At the ML-r²SCAN+rVV10 level, Ce1 Cs5 S1 Se8 Y3 [P63/mmc] shows an isotopically pure average lattice thermal conductivity at room temperature (r2SCAN, BTE) of 1.4 W/(m K).

At the ML-DFT (r2SCAN) level, Cr1 Gd3 O3 S2 [P-1] (at a temperature of 300 K) shows a monoisotopic lattice thermal conductivity of 4 W/(m K).

According to ML-r²SCAN+U, Y2F5 [C2/c] (at 300 K) has a monoisotopic lattice thermal conductivity of 4 W/(m K).

At the ML-DFT (r2SCAN) level, Na1 P1 Sr1 [Pcca] shows an isotopically pure average lattice thermal conductivity at room temperature (r2SCAN, BTE) of 2.4 W/(m K).

At the ML-DFT (r2SCAN) level, Al1 In1 Se4 Zn1 [I-4] shows an isotopically pure average lattice thermal conductivity at room temperature (r2SCAN, BTE) of 7 W/(m K).

According to ML-DFT (r2SCAN), Ga2 Mg3 S6 [R3] (at a temperature of 300 K) has a monoisotopic lattice thermal conductivity of 7 W/(m K).

According to ML-r²SCAN+rVV10, Fr2 Pd3 S4 [Fmmm] (at a temperature of 300 K) has a monoisotopic lattice thermal conductivity of 2.8 W/(m K).

According to ML-r²SCAN+U, tetragonal spinel iron chromite (at a temperature of 300 K) has a monoisotopic lattice thermal conductivity of 19 W/(m K).

According to ML-DFT (r2SCAN), Al1 La3 Po6 [Cmc21] has an isotopically pure average lattice thermal conductivity at room temperature (r2SCAN, BTE) of 1.0 W/(m K).

According to ML-DFT (r2SCAN), Ag1 O2 Sm1 [R-3m] has an isotopically pure average lattice thermal conductivity at room temperature (r2SCAN, BTE) of 11 W/(m K).

According to ML-DFT (r2SCAN), Au1 La1 Li3 Lu6 O17 Pd3 [P-1] (temperature: 300) has an isotopically pure average lattice thermal conductivity at room temperature (r2SCAN, BTE) of 4 W/(m K).

At the ML-DFT (r2SCAN) level, calcium sulfate [I-4] (at a temperature of 300 K) shows a monoisotopic lattice thermal conductivity of 1.4 W/(m K).

According to ML-DFT (r2SCAN), Cs1 Cu1 Ge1 Te3 [P4cc] (temperature: 300) has an isotopically pure average lattice thermal conductivity at room temperature (r2SCAN, BTE) of 0.3 W/(m K).

At the ML-r²SCAN+rVV10 level, Rb1 Sc1 Te4 [P4/nbm] shows an isotopically pure average lattice thermal conductivity at room temperature (r2SCAN, BTE) of 1.2 W/(m K).

According to ML-r²SCAN+rVV10, rubidium perchlorate [P21/m] (temperature: 300) has an isotopically pure average lattice thermal conductivity at room temperature (r2SCAN, BTE) of 0.9 W/(m K).

According to ML-DFT (r2SCAN), Cs1 Ge1 S4 Sm1 [Cc] (at a temperature of 300 K) has a monoisotopic lattice thermal conductivity of 0.7 W/(m K).